A fitted model's guesses for real and hypothetical materials (not simulated directly):

When F on O's site in Y2O3 [C2/m] is calculated with ML-HSE06 (remark: further charges may be stable), the trap level Et − Ev (+1/0) is 5.33 eV.

We ran ML-r2SCAN with HSE06 band edges on a substitutional tungsten impurity at the sulfur site in SnSO4 [Pnma, #62] (remark: further charges may be stable) and found that its trap level Et − Ev (+1/0) is 1.89 eV.

We ran ML-r2SCAN with HSE06 band edges on a substitutional neodymium impurity at the yttrium site in YBS3O12 [C2/c, #15] (remark: further charges may be stable; 4f levels left out) and found that its trap level Et − Ev (+1/0) is 1.08 eV.

When a vacant lanthanum site in SrLaO2Br [Cmcm, #63] is calculated with ML-r2SCAN with HSE06 band edges (remark: further charges may be stable), the trap level Et − Ev (+1/0) is 1.12 eV.

We ran ML-HSE06 on O on P's site in Ba2In5P5 [Pnma] (remark: further charges may be stable) and found that its trap level Et − Ev (+1/0) is 0.51 eV.

We ran ML-HSE06 on a substitutional vanadium impurity at the scandium site in ScGa7N8 [Cm, #8] (remark: further charges may be stable) and found that its trap level Et − Ev (+1/0) is 2.20 eV.

When a substitutional cobalt impurity at the zinc site in Zn2AlO2N [Cmc2_1, #36] is calculated with ML-r2SCAN with HSE06 band edges (remark: further charges may be stable), the trap level Et − Ev (+1/0) is 1.26 eV.

When a boron-on-phosphorus antisite defect in B2AsP [F-43m, #216] is calculated with ML-r2SCAN+rVV10 with HSE06 band edges (remark: further charges may be stable), the trap level Et − Ev (+1/0) is 0.06 eV.

When a substitutional chlorine impurity at the oxygen site in Cs3NaIrO4 [C2/c, #15] is calculated with ML-HSE06 (remark: further charges may be stable), the trap level Et − Ev (+1/0) is 1.38 eV.

We ran ML-r2SCAN with HSE06 band edges on a substitutional iron impurity at the silicon site in Ca3Y2Si3O12 [Ia-3d, #230] (remark: further charges may be stable) and found that its trap level Et − Ev (+1/0) is 1.60 eV.

We ran ML-r2SCAN with HSE06 band edges on a substitutional fluorine impurity at the oxygen site in InO [I4/mmm, #139] (remark: further charges may be stable) and found that its trap level Et − Ev (+1/0) is 1.61 eV.

We ran ML-r2SCAN+rVV10 with HSE06 band edges on a substitutional calcium impurity at the rubidium site in RbKPdS2 [Imm2, #44] (remark: further charges may be stable) and found that its trap level Et − Ev (+1/0) is 1.73 eV.